Estimates, from a fitted model

The ML-estimated band gap of Ca2LiSeS6 is of order 2.3 electron volts.
The ML-estimated c-axis length of Al2HTe2 [I4/mmm] is of order 6.42 Å.
The ML-estimated electrical resistivity ρ of Cu5Se3 is of order 188 μΩ-cm.
The ML-estimated Young's modulus of YbYLuScSi4O14 is of order 206 GPa.
The ML-estimated band gap of Rb2BaGeS4 (I-42d) is of order 3.5 electron volts.
The ML-estimated volume per atom of CdH2C2IN3O is of order 15.2 Å^3.
The ML-estimated formation enthalpy per atom of NaAs is of order -0.35 eV/atom.
The ML-estimated c-axis length of Ba3AsN [P6_3/mmc] is of order 6.26 Å.
The ML-estimated bulk modulus B of Ge0.79Sn0.21 (P6_3/mmc) is of order 69 GPa.
The ML-estimated volume per atom of Fe2Al(VO4)3 is of order 13.6 Å^3.
The ML-estimated lattice constant a of Fd-3m ZnAl4PdO8 is of order 8.8 Å.
The ML-estimated band gap of RbZn4Ga5Te12 is of order 1.9 electron volts.